Surrogate-model predictions

- W(100) (Im-3m)/PrHg(110) (Pm-3m): surrogate r²SCAN+rVV10 work of separation 3.14 J/m2
- TmTl(110) (Pm-3m)/Zr3Ge(100) (P42/n): surrogate r²SCAN+rVV10 work of separation 2.52 J/m2
- Li3P(0001) (P63/mmc)/GaS(0001) (P63/mmc): surrogate r²SCAN+rVV10 work of separation 0.35 J/m2
- AgCd2GaS4(100) (Pmn21)/Ba2ZnAs2(010) (Ibam): surrogate r²SCAN+rVV10 work of separation 1.06 J/m2
- Pb(001) on TaB(111) (CrB structure): surrogate r²SCAN+rVV10 (remark: this method has passed no lab check, and failed one on pairs that react) work of separation 1.82 J/m2
- Co2AlSi2(01-11) (P-3m1)/NiSi2(111) (Fm-3m): surrogate r²SCAN+rVV10 work of separation 2.28 J/m2
- Zr5Ge3(0001) (P63/mcm)/Ag2BaSnS4(100) (I222): surrogate r²SCAN+rVV10 (remark: this method failed a lab check: work of separation) work of separation 2.34 J/m2
- ThNi2(10-11) (P6/mmm)/Ag(100) (Fm-3m): surrogate r²SCAN+rVV10 work of separation 2.19 J/m2
- KLaS2(0001) (R-3m)/WS2(0001) (P63/mmc): surrogate r²SCAN+rVV10 work of separation 0.26 J/m2
- Pm-3m HoHg(111) on Fm-3m Ir(111): surrogate r²SCAN+rVV10 work of separation 3.88 J/m2
- TiIr3(111) (Pm-3m)/CdBr2(0001) (P63mc) [4H polytype]: surrogate r²SCAN+rVV10 (remark: this method failed a lab check: work of separation) work of separation 0.47 J/m2
- Pd2Si(0001) (P-62m)/GaS(0001) (P63/mmc): surrogate r²SCAN+rVV10 (remark: this method failed a lab check: work of separation) work of separation 0.92 J/m2
- Fm-3m Ni(110) on Im-3m W(100): surrogate r²SCAN+rVV10 work of separation 4.81 J/m2
- Ta2Si(112) (I4/mcm)/RuAl(100) (Pm-3m): surrogate r²SCAN+rVV10 work of separation 6.21 J/m2
- Co2MnAl(111) (Fm-3m)/Ni3Sn4(20-1) (C2/m): surrogate r²SCAN+rVV10 work of separation 3.52 J/m2
- RuAl(110) on PdSi(011): surrogate r²SCAN+rVV10 (remark: this method has passed no lab check, and failed one on pairs that react) work of separation 3.12 J/m2
- R-3c InF3(01-12) on P63/mmc K3Sb(0001): surrogate r²SCAN+rVV10 work of separation 0.99 J/m2
- Cr3C2(001) (Pnma)/Li(110) (Im-3m): surrogate r²SCAN+rVV10 work of separation 2.1 J/m2
- FePd(001) (P4/mmm)/BaZnO2(10-12) (P3121): surrogate r²SCAN+rVV10 (remark: this method failed a lab check: work of separation) work of separation 2 J/m2
- Ir(100) (Fm-3m)/ZrNi3(10-10) (P63/mmc): surrogate r²SCAN+rVV10 work of separation 5.64 J/m2
- Ag(111) (Fm-3m)/TaS2(0001) (P63/mmc): surrogate r²SCAN+rVV10 work of separation 1.28 J/m2
- NaMgF3(001) (Pnma)/Bi2Al4O9(010) (Pbam): surrogate r²SCAN+rVV10 work of separation 0.42 J/m2
- SrSn(010) (Cmcm)/TiTe2(0001) (P-3m1): surrogate r²SCAN+rVV10 work of separation 0.97 J/m2
- HfH2(112) (I4/mmm)/Ti2AlN(10-10) (P63/mmc): surrogate r²SCAN+rVV10 work of separation 1.64 J/m2